Estimated by a model fitted to DFT

a ThNi2(0001)/PdSi(011) junction was studied in ML-estimated r²SCAN+rVV10, where its interfacial work of separation equals 3.67 J m-2. a Rh2O3(010)/Dy2O3(110) junction was studied in ML-estimated r²SCAN+rVV10, where its interfacial work of separation equals 1.92 J m-2. a KTbS2(10-14)/BiOF(001) junction was studied in ML-estimated r²SCAN+rVV10, where its interfacial work of separation equals 0.51 J m-2. Within ML-estimated r²SCAN+rVV10, a Nb3S4(11-20)/YN(100) junction (remark: this method failed a lab check: work of separation) is found to have an interfacial work of separation of 1.25 J m-2. Au(111) on MoO2(−101) (tugarinovite structure) was studied in ML-estimated r²SCAN+rVV10 (remark: this method has passed no lab check, and failed one on pairs that react), where its interfacial work of separation equals 0.58 J m-2. Within ML-estimated r²SCAN+rVV10, a LaCd(100)/TbN(100) junction (remark: this method failed a lab check: work of separation) is found to have an interfacial work of separation of 1.75 J m-2. Within ML-estimated r²SCAN+rVV10, PtSi(111) (MnP type) with a Rh(001) overlayer (remark: this method has passed no lab check, and failed one on pairs that react) is found to have an interfacial work of separation of 4.29 J m-2. Within ML-estimated r²SCAN+rVV10, a ZrW2(110)/SrRuO3(100) junction is found to have an interfacial work of separation of 4.09 J m-2. a TiIr3(110)/ThP(100) junction was studied in ML-estimated r²SCAN+rVV10, where its interfacial work of separation equals 3.53 J m-2. Within ML-estimated r²SCAN+rVV10, P6/mmm TiB2(0001) on I4/mmm MoSi2(110) is found to have an interfacial work of separation of 5.18 J m-2. Within ML-estimated r²SCAN+rVV10, a Rb2PtCl6(110)/RuIn3(101) junction is found to have an interfacial work of separation of 1.1 J m-2. a Co2FeAl(110)/Cu6Sn5(100) junction was studied in ML-estimated r²SCAN+rVV10, where its interfacial work of separation equals 2.78 J m-2.